Ca9As4P2O24 (No. 107) by ML-PBEsol -> εs 15
ZrSc3Cs3S8 (No. 166) by ML-HSE06 -> estimated band gap 2.4 eV
ScOBr (2L) by ML-r2SCAN+rVV10 (remark: this method failed a lab check) -> work of adhesion 0.21 J/m²
ordered K0.5Rb0.5GaAs2O7 (No. 2) by ML-r2SCAN -> B0 53 GPa
K3Tl2H6I5Cl24 (P21/m) by ML-r2SCAN+rVV10 -> ΔEf -0.8 eV atom⁻¹
a-(B2O3)0.741(Li2O)0.111(SiO2)0.148 by ML-r2SCAN (remark: a learned potential made the glass) -> ε(0) 4.2
MnBi2InAu4 (No. 139) by ML-r2SCAN+rVV10 -> unscreened plasma frequency 7.0 eV
W37Ni34Ti10P19 metallic glass (at.%) by ML-r2SCAN (remark: a learned potential made the glass; the modulus is about 15% above a fully relaxed glass's) -> tensile modulus 183 GPa
ScVO4(101) on top of Ca2Si(001) by ML-r2SCAN+rVV10 (remark: this method failed a lab check) -> interfacial work of separation 1.6 J/m²
TaN(10-10) [P-6m2] on top of GeS(100) by ML-r2SCAN+rVV10 with HSE06 band edges (remark: this method failed a lab check) -> electron barrier height 1.5 eV
V8Sr20O39 (No. 1) by ML-r2SCAN -> ΔEf -3.1 eV atom⁻¹
NbCrSr2O6 (No. 12) by ML-r2SCAN+U and HSE06 -> εs 25